Estimates for ideal, clean interfaces

rhombohedral InSe(0001) on monoclinic In2Ge2O7(010) was studied in estimated r2SCAN+rVV10, where its separation work equals 0.43 J m⁻². Within estimated r2SCAN+rVV10, cubic PbS(100) on cubic BaF2(110) is found to have a separation work of 0.54 J m⁻². I4/mmm Na4OI2(001) on P21/m TiS3(001) was studied in estimated r2SCAN+rVV10, where its separation work equals 0.26 J m⁻². Within estimated r2SCAN+rVV10, trigonal MgBr2(0001) on rhombohedral NaYS2(0001) is found to have a separation work of 0.26 J m⁻². Within estimated r2SCAN+rVV10, tetragonal TiSb2(110) on hexagonal RhTe(10-10) is found to have a separation work of 1.52 J m⁻². Within estimated r2SCAN+rVV10, cubic YPt3(111) on tetragonal Pt3Ge(101) is found to have a separation work of 3.41 J m⁻². Within estimated r2SCAN+rVV10, tetragonal SnO2(100) on tetragonal CsAgO(110) is found to have a separation work of 0.54 J m⁻². hexagonal Mg(0001) on TaN(11-20) [P-62m] was studied in estimated r2SCAN+rVV10, where its separation work equals 2.4 J m⁻². P63/mmc Ta2AlC(0001) on R-3m RbDyO2(10-11) was studied in estimated r2SCAN+rVV10 (remark: this method failed a lab check: work of separation), where its separation work equals 0.7 J m⁻². hexagonal Be(0001) on tetragonal Ta2Si(112) was studied in estimated r2SCAN+rVV10, where its separation work equals 3.52 J m⁻². Within estimated r2SCAN+rVV10, P4/mbm YB4(001) on I-42d SiO2(110) (remark: this method failed a lab check: work of separation) is found to have a separation work of 3.11 J m⁻². Within estimated r2SCAN+rVV10, orthorhombic Mo2C(101) on tetragonal Ta2B(101) is found to have a separation work of 4.88 J m⁻². Within estimated r2SCAN+rVV10, P21/m TiS3(10-1) on P42/mnm ZnF2(100) is found to have a separation work of 0.45 J m⁻². hexagonal Zr(10-11) on cubic Pd(111) was studied in estimated r2SCAN+rVV10, where its separation work equals 5.17 J m⁻². Within estimated r2SCAN+rVV10, Fm-3m KI(100) on P-43m Cu3NbSe4(100) is found to have a separation work of 0.49 J m⁻². a Pt(001)/ilmenite-type ZnTiO3(10−14) stack was studied in estimated r2SCAN+rVV10 (remark: this method failed a lab check: a work of adhesion's change between two substrates), where its ideal work of separation (W_sep) equals 1.3 J m⁻². Within estimated r2SCAN+rVV10, monoclinic Pd5B2(201) on tetragonal BaTe2(100) (remark: this method failed a lab check: work of separation) is found to have a separation work of 1.42 J m⁻². hexagonal Ta3AlC2(0001) on cubic MgSe(100) was studied in estimated r2SCAN+rVV10 (remark: this method failed a lab check: work of separation), where its separation work equals 1.59 J m⁻². Within estimated r2SCAN+rVV10, hexagonal Li3P(10-10) on cubic C(111) is found to have a separation work of 1.81 J m⁻². cubic Rb2O(111) on rhombohedral CsICl2(11-20) was studied in estimated r2SCAN+rVV10, where its separation work equals 0.6 J m⁻². Within estimated r2SCAN+rVV10, tetragonal Ta2Ni(110) on tetragonal ZrO2(001) (remark: this method failed a lab check: work of separation) is found to have a separation work of 3.11 J m⁻². Within estimated r2SCAN+rVV10, tetragonal FeNi(101) on hexagonal Ti(0001) is found to have a separation work of 4.79 J m⁻². a Rh(001)/CuAl2-type Mo2B(101) stack was studied in estimated r2SCAN+rVV10 (remark: this method has passed no lab check, and failed one on pairs that react), where its ideal work of separation (W_sep) equals 5.65 J m⁻². cubic Pb(110) on monoclinic Pd5B2(201) was studied in estimated r2SCAN+rVV10, where its separation work equals 2.25 J m⁻².